{"compound": "trigonal Hf₃OsCu₂", "space_group": "P3̄m1", "method": "ML-r²SCAN", "predicted band gap [eV]": 0.00}
{"compound": "Cd₂SeTe (110)/Ta₂Ni interface", "method": "ML-r²SCAN", "interface energy [J/m²]": 0.96}
{"compound": "trigonal LiBiCoF₆", "space_group": "P3̄1c", "method": "ML-HSE06", "predicted band gap [eV]": 4.96}
{"compound": "tetragonal CdBeSe₂", "space_group": "I4̄2d", "method": "ML-G0W0 with spin-orbit coupling", "predicted band gap [eV]": 3.13}